# Learned estimates of DFT results for real and hypothetical materials (not first-principles results)

We ran ML-r2SCAN with HSE06 band edges on Al replacing Si in Mg<sub>2</sub>SnSiP<sub>4</sub> (I-4) (in the growth that favours it most) (remark: further charges may be stable) and found that its formation energy with Fermi level in mid gap is 0.52 eV. We ran ML-r2SCAN+rVV10 with HSE06 band edges on La replacing Al in K<sub>3</sub>AlAs<sub>2</sub> (P-1) (in the growth that favours it most) (remark: further charges may be stable) and found that its formation energy with Fermi level in mid gap is 0.95 eV. When Mn replacing Ge in half-Heusler NbCoGe is calculated with an ML model of the study of a defect (r2SCAN+rVV10, against HSE06's band edges) (remark: further charges may be stable), the defect's formation energy in mid-gap, under the growth that favours it is 1.68 eV. We ran ML-r2SCAN with HSE06 band edges on Mn replacing Sn in ZnSnAsP (I2<sub>1</sub>2<sub>1</sub>2<sub>1</sub>) (in the growth that favours it most) (remark: further charges may be stable) and found that its formation energy with Fermi level in mid gap is 0.98 eV. When a Te monovacancy in Sr<sub>4</sub>CaTe<sub>5</sub> (I4/mmm) (in the growth that favours it most) is calculated with ML-r2SCAN+rVV10 with HSE06 band edges (remark: further charges may be stable), the formation energy with Fermi level in mid gap is -0.15 eV. When Nb replacing Hf in HfS<sub>2</sub> (Fd-3m) (in the growth that favours it most) is calculated with ML-r2SCAN with HSE06 band edges (remark: further charges may be stable), the formation energy with Fermi level in mid gap is 0.20 eV. When As replacing Se in bytízite (Cu<sub>3</sub>SbSe<sub>3</sub>) (in the growth that favours it most) is calculated with ML-r2SCAN+rVV10 with HSE06 band edges (remark: further charges may be stable), the formation energy with Fermi level in mid gap is 0.47 eV. We ran an ML model of the study of a defect (r2SCAN, against HSE06's band edges) on Tl on Cd's site in Cd3BeS4 (I-42m) (remark: further charges may be stable) and found that its defect's formation energy in mid-gap, under the growth that favours it is 0.37 eV.